Predictions of a model fitted to DFT (not calculations):

ML-r²SCAN+rVV10 run on melt-quenched amorphous WO3-ZrO2-TiO2 (37 mol% ZrO2 and 4 mol% TiO2, balance WO3) (remark: a learned potential made the glass) finished: ρ = 5.45 g/cm³
ML-r²SCAN+rVV10 run on amorphous S33Ge36Te31 (remark: a learned potential made the glass) finished: ρ = 4.28 g/cm³
ML-r²SCAN+rVV10 run on melt-quenched amorphous WO3/Ga2O3-doped ZnO (15.8 mol% WO3 and 5.3 mol% Ga2O3) (remark: a learned potential made the glass) finished: ρ = 5.93 g/cm³
ML-r²SCAN run on melt-quenched amorphous Ca56Si25B19 (remark: a learned potential made the glass) finished: ρ = 2.05 g/cm³
ML-r²SCAN+rVV10 run on amorphous Si43S57 (remark: a learned potential made the glass) finished: ρ = 2.05 g/cm³
ML-r²SCAN+rVV10 run on melt-quenched amorphous B2O3-HfO2-Ta2O5 (41.5 mol% B2O3 and 12.3 mol% Ta2O5, balance HfO2) (remark: a learned potential made the glass) finished: ρ = 5.48 g/cm³
ML-r²SCAN+rVV10 run on amorphous Si66Al34 oxynitride with 39% N (remark: a learned potential made the glass) finished: ρ = 2.83 g/cm³
ML-r²SCAN+rVV10 run on amorphous Ca54Al24B22 oxide (remark: a learned potential made the glass) finished: ρ = 2.85 g/cm³
ML-r²SCAN+rVV10 run on amorphous Fe oxynitride with 23% N (remark: a learned potential made the glass) finished: ρ = 5.28 g/cm³
ML-r²SCAN+rVV10 run on melt-quenched amorphous Ta2O5-doped Bi2O3 (20 mol% Ta2O5) (remark: a learned potential made the glass) finished: ρ = 8.49 g/cm³
ML-r²SCAN+rVV10 run on melt-quenched amorphous Se52As27Si21 (remark: a learned potential made the glass) finished: ρ = 3.71 g/cm³
ML-r²SCAN+rVV10 run on amorphous Ta45La32Si23 oxide (remark: a learned potential made the glass) finished: ρ = 6.31 g/cm³
ML-r²SCAN+rVV10 run on amorphous Ge61Hf29Si10 oxide (remark: a learned potential made the glass) finished: ρ = 5.13 g/cm³
ML-r²SCAN+rVV10 run on melt-quenched amorphous Si0.5B0.29Y0.21O0.82N0.62 (remark: a learned potential made the glass) finished: ρ = 3.19 g/cm³
ML-r²SCAN+rVV10 run on amorphous Ge33As26S21Se20 (remark: a learned potential made the glass) finished: ρ = 4.21 g/cm³
ML-r²SCAN+rVV10 run on melt-quenched amorphous Al0.7Zr0.3O0.81N0.56 (remark: a learned potential made the glass) finished: ρ = 4.00 g/cm³
ML-r²SCAN+rVV10 run on amorphous Ga66Zr18Zn16 oxide (remark: a learned potential made the glass) finished: ρ = 5.27 g/cm³
ML-r²SCAN run on melt-quenched amorphous Co63P19N18 (remark: a learned potential made the glass) finished: ρ = 7.20 g/cm³
ML-r²SCAN run on a-Ni67Fe17P10Co6 (remark: a learned potential made the glass) finished: ρ = 8.36 g/cm³
ML-r²SCAN+rVV10 run on melt-quenched amorphous SiO2-P2O5-TiO2 (23.7 mol% TiO2 and 18.3 mol% P2O5, balance SiO2) (remark: a learned potential made the glass) finished: ρ = 2.54 g/cm³
ML-r²SCAN run on a-Zr39Mo25Ni24B12 (remark: a learned potential made the glass) finished: ρ = 7.73 g/cm³
ML-r²SCAN+rVV10 run on amorphous Bi11Te53As36 (remark: a learned potential made the glass) finished: ρ = 5.64 g/cm³
ML-r²SCAN+rVV10 run on melt-quenched amorphous HfO2-WO3-La2O3-Ta2O5 (31.9 mol% WO3, 4.8 mol% La2O3 and 1.6 mol% Ta2O5, balance HfO2) (remark: a learned potential made the glass) finished: ρ = 7.69 g/cm³
ML-r²SCAN+rVV10 run on amorphous Si65Ge24B11 oxide (remark: a learned potential made the glass) finished: ρ = 2.55 g/cm³
ML-r²SCAN+rVV10 run on melt-quenched amorphous Hf0.57Si0.43O2 (remark: a learned potential made the glass) finished: ρ = 6.16 g/cm³
ML-r²SCAN+rVV10 run on melt-quenched amorphous La2O3-Nb2O5-TiO2 (37.3 mol% Nb2O5 and 18.2 mol% TiO2, balance La2O3) (remark: a learned potential made the glass) finished: ρ = 5.46 g/cm³
ML-r²SCAN+rVV10 run on melt-quenched amorphous Hf0.58Al0.28Si0.14O0.74N0.74 (remark: a learned potential made the glass) finished: ρ = 7.57 g/cm³
ML-r²SCAN+rVV10 run on melt-quenched amorphous In2O3-SnO2-WO3 (37 mol% In2O3 and 19.2 mol% WO3, balance SnO2) (remark: a learned potential made the glass) finished: ρ = 6.84 g/cm³
ML-r²SCAN+rVV10 run on melt-quenched amorphous TiO2-doped Ga2O3 (23 mol% TiO2) (remark: a learned potential made the glass) finished: ρ = 5.03 g/cm³
ML-r²SCAN+rVV10 run on amorphous Ni81Sn19 oxide (remark: a learned potential made the glass) finished: ρ = 6.04 g/cm³
ML-r²SCAN+rVV10 run on amorphous Si39Na39Ni22 oxide (remark: a learned potential made the glass) finished: ρ = 2.82 g/cm³
ML-r²SCAN run on amorphous Zr44C33Hf23 (remark: a learned potential made the glass) finished: ρ = 8.37 g/cm³